ML estimates for materials that may not exist (not first-principles results):

| Crystal | Space group | System | Functional | Remark | Result |
|---|---|---|---|---|---|
| Mg2ZnTe2Se (010) | Cmc21 | from the bulk band edges | ML-r2SCAN+rVV10 | - | ionization energy 6.07 eV |
| KFe2S3 | Cmcm | - | ML-r2SCAN | without LO-TO splitting | highest zone-center phonon frequency 413 cm-1 |
| Ge15S12Sb12Se61 glass | - | - | an ML model of a learned potential | - | density 4.17 g/cm³ |
| amorphous SiO2/HfO2 with an oxide layer of 50% Ba and 50% Lu | - | - | ML-r2SCAN | a learned potential made the glass; this method failed a lab check; the HfO2 is largely crystalline | threshold shift -0.869 V |
| Ir2Cd3H12 | P1 | substitutional N on the H site (NH), in the growth limit that most favours this defect | ML-r2SCAN with HSE06 band edges | further charges may be stable | formation energy with Fermi level in mid gap 2.07 eV |
| NbO2I (100) | Pnma | from the bulk band edges | ML-r2SCAN+rVV10 | - | ionization energy 6.08 eV |
| Cs7Np21V2S10 | P3m1 | - | ML-r2SCAN | - | plasma energy in r2SCAN 1.02 eV |
| Ba3Cr14Sn2Bi7Mo7 | Fm-3m | - | ML-PBEsol | - | phonon-limited resistivity at 300 K 144 μΩ cm |
| C12H10N2PtS2 | C2/c | - | ML-r2SCAN+rVV10 | - | mean electron effective mass 4.0 m_e |
| Rb5AgP2 | P63/mmc | neutral missing Ag atom (VAg), Ag-rich chemical potentials | ML-r2SCAN | - | formation energy 1.33 eV |
| hexagonal TiB2 (0001)/cubic AlAs (111)A stack | - | - | ML-r2SCAN+rVV10 with HSE06 band edges | this method failed a lab check | electron barrier 0.71 eV |
| Na3Zn2AuO6 | C2/m | - | ML-r2SCAN | - | electronic permittivity 4.60 |